Machine-learning estimates, not calculations

Pd₃Sn(100) (Pm-3m)/NbIr₃(111) (Pm-3m) interface by surrogate r²SCAN+rVV10 => work of separation 4.17 J/m²
TaO₂(101) (P4₂/mnm)/Sb₂Te₃(0001) (R-3m) interface by surrogate r²SCAN+rVV10 (remark: this method failed a lab check: work of separation) => work of separation 0.75 J/m²
LaNi₂(100) (Fd-3m)/Ge₂Sb₂Te₅(0001) (P-3m1) interface by surrogate r²SCAN+rVV10 (remark: this method failed a lab check: work of separation) => work of separation 2.28 J/m²
Fm-3m Rh(110) on Cc Cu2SnS3(010) by surrogate r²SCAN+rVV10 (remark: this method failed a lab check: work of separation) => work of separation 3.08 J/m²